Surrogate-model predictions

Task: estimate the estimated HSE06 result for interstitial Cl next to interstitial Li in diamond cubic Si [Fd-3m] (remark: shallow levels aren't counted).
Answer: transition level above valence band (+2/+1) 0.67 eV

Q: What does ML-predicted r2SCAN give for migration of the Co interstitial in Sc$_{2}$O$_{3}$ [Ia$\bar{3}$] (bixbyite, +2 charge state)?
A: The migration barrier is 1.35 eV.

Q: What does surrogate HSE06 give for Mn on Al's site next to interstitial N in wurtzite AlN [P63mc]?
A: The binding energy (positive if they attract) (Fermi level at mid-gap) is 1.14 eV.

Q: What does ML-estimated HSE06 give for Mg on Si's site next to interstitial O in alpha-quartz SiO2 [P3221] (remark: shallow levels aren't counted)?
A: The transition level above valence band (+1/0) is 1.37 eV.